Machine-learning estimates, not calculations

compound  method  remark  separation work [J/m²]
Nb3Se4(10-10) covered by Bi2Ru2O7(110)  ML-r²SCAN+rVV10  -  2.3
ScBO3(10-14) covered by ScNi2(100)  ML-r²SCAN+rVV10  this method failed a lab check: work of separation  1.3